ML-DFT (r2SCAN) predicts that the (010) surface of TaAg6O4 [Pca21] has a work function of 4.81 eV.

ML-DFT (r2SCAN) predicts that hexagonal B6NbSc2 [#191] has an intrinsic resistivity at 300 K of 8.8 μΩ-cm.